Surrogate-model predictions

Crystal; Functional; Work of separation [J/m²]
Im-3m Nb(110) on P4/mmm MnPt(001); estimated r²SCAN+rVV10; 4.2